La5Fe3 (Cmmm) was studied in ML-r2SCAN meta-GGA, where its bulk modulus equals 34 GPa. Al3Cu9Sn4WS12O8 (P-1, No. 2) was studied in ML-r2SCAN meta-GGA, where its bulk modulus equals 64 GPa.